Estimated by a model fitted to DFT

| Compound | Theory | Remark | Work of separation [J/m²] |
|---|---|---|---|
| Ru(0001)/RuAs2(001) stack | surrogate r²SCAN+rVV10 | this method failed a lab check: work of separation | 3.5 |
| hexagonal BN(0001)/BaSnO3(110) stack | surrogate r²SCAN+rVV10 | - | 0.7 |
| YGe(001)/SnSe(010) (Cmcm) stack | surrogate r²SCAN+rVV10 | this method failed a lab check: work of separation | 0.9 |
| Rh2S3(100)/HfPdSn(110) stack | surrogate r²SCAN+rVV10 | - | 2.3 |
| hexagonal Co(0001)/ScAuSn(110) stack | surrogate r²SCAN+rVV10 | this method failed a lab check: work of separation | 3.1 |
| P42/mnm CoGa3(111) on R-3 ZnGeO3(0001) | surrogate r²SCAN+rVV10 | this method failed a lab check: work of separation | 1.3 |
| TmNiSb(100)/SrS(100) stack | surrogate r²SCAN+rVV10 | - | 1.5 |
| Ni(110)/PrHg(100) stack | surrogate r²SCAN+rVV10 | - | 3.7 |
| LaZn5(11-21)/CoGa(110) stack | surrogate r²SCAN+rVV10 | - | 2.5 |
| TiAl(101) coating on Mo-ended A15-type Mo3Si(110) | surrogate r²SCAN+rVV10 | this method has passed no lab check, and failed one on pairs that react | 4.2 |
| Sb(0001) coating on scheelite-type LiYF4(112) | surrogate r²SCAN+rVV10 | this method failed a lab check: a work of adhesion's change between two substrates | 0.2 |
| Y3Ge5(011)/Ir2P(110) stack | surrogate r²SCAN+rVV10 | - | 2.9 |